Estimated by a model fitted to DFT

formula  method  work of separation [J/m²]
Fm-3m Al(110) on P63/mmc Mo2GaC(10-12)  ML-estimated r²SCAN+rVV10  2.9
Tm(10-10) on Ni2B(110)  ML-estimated r²SCAN+rVV10  4.3
TiB2(0001) on Hf2Si(101)  ML-estimated r²SCAN+rVV10  4.7
Pmmm KAuO2(010) on Fmmm Rb2P3(111)  ML-estimated r²SCAN+rVV10  0.3